Estimated by a model fitted to DFT

- 6H SiC(0001)B covered by InS(101): ML-estimated r2SCAN+rVV10 interface separation energy 1.84 J/m^2
- Os(0001)–Sr-terminated cubic perovskite-type SrVO$_{3}$(001) interface: ML-estimated r2SCAN+rVV10 (remark: this method has passed no lab check, and failed one on pairs that react) work of interfacial separation per unit area 1.25 J/m^2